Compound & Symmetry & Method & Shear modulus G [GPa] \\
\hline
SnGe2Mo2O11 & C2/c & ML-r2SCAN & 55 \\
GdRu2P2 & I4/mmm & ML-r2SCAN & 99 \\
orthorhombic Th3MnSi5 & Fdd2, No. 43 & ML-r2SCAN & 59 \\
TiMn2C & Cmcm & ML-r2SCAN & 123 \\
trigonal FrMnAtO6 & P312, No. 149 & ML-r²SCAN+U & 25 \\
cubic Ba2YbReO6 & Fm-3m, No. 225 & ML-r2SCAN & 71 \\
hexagonal SrAuInGe & P6_3/mcm, No. 193 & ML-r2SCAN & 23 \\
cubic Ra2LaAsO6 & Fd-3m, No. 227 & ML-r2SCAN & 68 \\
Er2Tc3Ir & P63/mmc & ML-PBEsol & 52 \\
trigonal La2MnTe6Mo4Ru & P3m1, No. 156 & ML-r2SCAN & 32 \\
rhombohedral ScGa3(BO3)4 & R32, No. 155 & ML-r²SCAN+rVV10 & 84 \\
monoclinic K2SeS2O6 & P2_1/c, No. 14 & ML-r2SCAN & 9 \\